Surrogate-model predictions

## monoclinic HfO2, Fe on Hf's site next to N on O's site
estimated HSE06 results
remark: shallow levels aren't counted
transition level below conduction band (+3/+2): 4.3 eV